Machine-learning estimates, not calculations

compound, system, theory, migration barrier [eV]
θ-aluminium oxide, "Sb diffusing interstitially, charge state +3", ML-estimated r2SCAN, 1.4